Estimates, from a fitted model

For each compound: ML-estimated melting point [kelvins]; ML-estimated bulk modulus B [gigapascals]
Ti2.04Mn0.96: 1597 129
CsAs₂F₇: 445 12.0
Zr0.02Hf0.98C0.967: 4100 243
YAs6: 1018 57
Zr₂Au₃Ir: 1840 173
LiCSN: 554 14.8
Ir0.43Co0.57O2 (P42/mnm): 1414 222
CdSb₂Ga₂S₇: 994 28.5